Q: What does ML-r²SCAN+rVV10 with HSE06 band edges give for a Sb-on-S antisite in Sb2S3 (P-1) (remark: further charges may be stable)?
A: The (0/+) level relative to the valence band maximum is 1.15 eV.

Q: What does ML-r²SCAN+rVV10 with HSE06 band edges give for the Cu (100)/1L-ZrS3 junction (remark: this method failed a lab check)?
A: The n-type Schottky barrier is 0.25 eV.

Q: What does ML-r²SCAN give for the BaGeF6 (110) surface (F-43m)?
A: The valence band maximum below the vacuum level is 9.53 eV.

Task: estimate the ML-r²SCAN+rVV10 with HSE06 band edges result for rhombohedral RbLaO2 (0001) covered by cubic CuS2 (100) (remark: this method failed a lab check).
Answer: n-type Schottky barrier 4.15 eV

Q: What does ML-r²SCAN give for BaNi2PAs (P4/nmm)?
A: The plasma frequency ωp is 4.15 eV.

Task: estimate the ML-r²SCAN result for HfAsPO7 (C2).
Answer: modulus of elasticity in shear 50 GPa

Task: estimate the ML-r²SCAN+rVV10 result for amorphous Hf66Fe34 oxynitride with 10% N (remark: a learned potential made the glass).
Answer: mass density (ρ) 8.49 g/cm3

Task: estimate the ML-r²SCAN+rVV10 with HSE06 band edges result for a V (110) coating on NaF (110).
Answer: n-type Schottky barrier 1.80 eV